Task: estimate the ML-r2SCAN+rVV10 result for a-C48H32Si20 (density 2.434 g/cm³) (remark: a learned potential made the glass).
Answer: formation energy 0.20 eV per atom